Estimated by a model fitted to DFT

Compound & Space group & Case & Theory & Migration barrier [eV] \\
\hline
WSe2 & P63/mmc & vanadium migration by the interstitial mechanism, bulk 2H, charge +2 & ML-HSE06 & 1.41 \\
ZrO2 & P21/c & Ta migration by the interstitial mechanism, monoclinic, charge 0 & ML-r2SCAN & 2.62 \\